- orthorhombic Mg2NiTc2Ga (No. 63), neutral vacant Mg site, Mg-rich: ML-r2SCAN formation energy 2.32 eV
- P63/mmc Zr(0001) on Fm-3m LaN(100), fit 2: ML-r²SCAN+rVV10 (remark: this method failed a lab check) work of separation 2.27 J/m²
- Y2ScGe2 (P4/mbm): ML-r²SCAN, quasi-harmonic to first order mean linear thermal expansion at 300 K by r2SCAN 10.7 10⁻⁶/K
- monoclinic MgV2O6 (magnesium metavanadate) (No. 14), (001) surface: ML-r2SCAN ionization energy 8.01 eV